Throughout this document, values are a machine-learned model's estimates of what the named functional would produce, not calculations or measurements. Some random noise has been added.

Surrogate r2SCAN | Bi(0001) on Ta-ended aluminium diboride-type TaB2(0001) with 1.14 ML of Cl where the two meet (remark: not checked against measurements) | relaxed adhesion energy (work per area to split the interface, minimized over which surface keeps the impurity) | 0.2 J/m²
The surrogate HSE06 functional places the neutral-state binding energy for a single Cr atom replacing Mo with a vacancy left by a missing Mo atom as its nearest neighbour in monolayer MoS2 at 1.0 eV.
In this work, the binding energy for the nearest-neighbour pair of Ge substituting for Zn and an interstitial Pd atom in ZnO (P63mc) (remark: all defects neutral) at the surrogate HSE06 level is 0.6 eV.
Our surrogate r2SCAN estimate of the interface segregation energy (lowest-energy interface site minus semiconductor bulk site) for interstitial Mn where NbB2 meets Si(110) (remark: an idealized interface) is -2.2 eV.
The surrogate HSE06 value of the neutral complex binding energy for the nearest-neighbour configuration of the Ta_Ga substitutional defect and a single Pt atom replacing Zn in InGaZnO4 (P2/m) is about 0.9 eV.
Method: surrogate HSE06; property: overall binding energy; structure: the vacancy-dopant cluster BiMgV in Ge (remark: all defects neutral); value: 3.36 eV.
We consider the O_i defect at the interface that Si(001) forms with Ti (remark: an idealized interface), for which the surrogate r2SCAN bulk-to-interface segregation energy is -0.66 eV.
The table lists the surrogate r2SCAN bulk-to-interface segregation energy for the B-on-Ge substitution at the interface of LaSi (FeB type) on Ge(001) (remark: an idealized interface) as -0.64 eV.
Property: relaxed film-substrate work of separation; system: Os(0001)/TaN(10-11) (ε-TaN structure) with 9.9e14 atoms/cm² of N between film and substrate (remark: not checked against measurements); surrogate r2SCAN value: 1.5 J/m2.
In this work, the binding energy (neutral pair relative to its separate neutral parts, positive if bound) for a defect pair in SiGe, ordered as zinc blende (the real alloy is random) with Ba occupying one Si site next to the Al_Si substitutional defect at the surrogate HSE06 level is 0.7 eV.
For Hf at an interstitial site at the interface between RhSb and Si(001) (remark: an idealized interface), surrogate r2SCAN gives the bulk-to-interface transfer energy (dopant energy at the best interface site minus that in the semiconductor) as -2.86 eV.
The binding energy (neutral pair relative to its separate neutral parts, positive if bound) for Mg occupying one Ge site as a nearest neighbour of an extra Mo atom between lattice sites in Ge (Fd-3m), according to surrogate HSE06, is about 1.79 eV.
The vacancy-dopant cluster binding energy (amount by which the neutral cluster lies below all its isolated neutral parts) that surrogate HSE06 assigns to a vacancy decorated with three Be and one As on adjacent substitutional sites in silicon is 6.8 eV.
Density functional theory with surrogate r2SCAN puts the work of adhesion (energy per area to part the interface into relaxed surfaces, leaving the impurity where the energy is lower) for a film of Sr(001) on TiC(001) (rock salt structure) with a sheet density of 4.5e14 O atoms per cm² at the interface (remark: not checked against measurements) at 0.35 J/m2.
The value we adopt for the surrogate HSE06 pair binding energy (neutral charge states, negative if unbound) of interstitial O adjacent to an extra Nb atom between lattice sites in SiGe, ordered as zinc blende (the real alloy is random) is about 0.4 eV.
